Surrogate-model predictions

| Crystal | Space group | System | Functional | Migration barrier [eV] |
|---|---|---|---|---|
| HfO₂ | Pca2₁ | Ni diffusing interstitially, polar orthorhombic, charge state +1 | ML-predicted DFT (r2SCAN) | 1.69 |
| SiC | F4̄3m | Ca diffusing interstitially, 3C, charge state +2 | surrogate DFT (r2SCAN) | 2.24 |